## tetragonal Ti3Co5B2 (space group P4/mbm)
ML-r²SCAN results
second-order elastic constant C44: 146 GPa

## rhombohedral Be2CrFe3 (space group R-3m)
ML-r²SCAN results
second-order elastic constant C44: 84 GPa

## cubic AgMn7O12 (space group Im-3)
ML-r2SCAN+U results
second-order elastic constant C44: 77 GPa

## SrCu2Te2 (space group Pnma)
ML-r²SCAN results
second-order elastic constant C44: 23 GPa

## monoclinic CsBeH3 (space group C2/m)
ML-r²SCAN results
second-order elastic constant C44: 9 GPa

## tetragonal TiNb2Zn (space group P4mm)
ML-r²SCAN results
second-order elastic constant C44: 58 GPa

## tetragonal K2NiSnSe4 (space group I4/mcm)
ML-r2SCAN+rVV10 and r2SCAN results
second-order elastic constant C44: 16 GPa

## La6Ti4Mn2O21 (space group Fd-3m)
ML-r2SCAN+U results
second-order elastic constant C44: 101 GPa

## orthorhombic Tb3Rh3Ga8 (space group Immm)
ML-r²SCAN results
second-order elastic constant C44: 57 GPa

## orthorhombic ScTi5Al7 (space group Imm2)
ML-r²SCAN results
second-order elastic constant C44: 73 GPa

## tetragonal Ru2Pd3PtGa4 (space group P-4m2)
ML-r²SCAN results
second-order elastic constant C44: 80 GPa

## Co4HGa5 (space group P4/mmm)
ML-r²SCAN results
second-order elastic constant C44: 92 GPa

## cubic Cu6In2C (space group Fm-3m)
ML-r²SCAN results
second-order elastic constant C44: 57 GPa

## tetragonal V5MoCo2 (space group I4/mmm)
ML-r²SCAN results
second-order elastic constant C44: 81 GPa

## tetragonal CoNiGe4 (space group P4/mmm)
ML-r²SCAN results
second-order elastic constant C44: 51 GPa

## trigonal CsK2YNb2O8 (space group P-3)
ML-r²SCAN results
second-order elastic constant C44: 20 GPa

## orthorhombic YAlCo3F15 (space group Pna21)
ML-r2SCAN+U results
second-order elastic constant C44: 42 GPa

## HgZn(SCN)4 (space group I-4)
ML-r²SCAN results
second-order elastic constant C44: 5 GPa

## Sr3Ca3Ti2O10 (space group Cmcm)
ML-r²SCAN results
second-order elastic constant C44: 57 GPa

## Zn2Si2NP3 (space group C2)
ML-r²SCAN results
second-order elastic constant C44: 94 GPa

## monoclinic In3Pt4Ru2 (space group C2/m)
ML-r²SCAN results
second-order elastic constant C44: 71 GPa

## Ta6AlC4 (space group Cmcm)
ML-r²SCAN results
second-order elastic constant C44: 135 GPa

## orthorhombic Mg2Sr (space group Pnma)
ML-r²SCAN results
second-order elastic constant C44: 16 GPa

## Pb6Se5 (space group C2/m)
ML-r2SCAN+rVV10 results
second-order elastic constant C44: 22 GPa